Rough figures, taken from calculations and perturbed at random

At the approximate HSE06 hybrid DFT level, Ga on the Al site neighboring Ti on the Al site in sapphire (aluminium oxide) shows a (-3/-1) charge transition level above the VBM of 7.99 eV.
According to approximate HSE06 hybrid DFT, Ca on the Ga site neighboring Li on the Ga site in β-gallia has an E_bind for (Ca_{Ga}-Li_{Ga})^{0} formed from Ca_{Ga}^{-1} + Li_{Ga}^{+1} (positive = bound) of 1.53 eV.
According to approximate HSE06 hybrid DFT, In on Hf's site next to S on O's site in monoclinic HfO2 (space group P21/c) (remark: a level of In_Hf–S_O may be missing) has an E_bind for (In_{Hf}-S_{O})^{+3} formed from In_{Hf}^{-1} + S_{O}^{+4} (positive = bound) of 1.78 eV.
At the approximate HSE06 hybrid DFT level, Mg on the Al site neighboring Zn on the Al site in aluminium nitride shows an E_bind for Fermi energy at mid-gap (positive = bound) of -0.36 eV.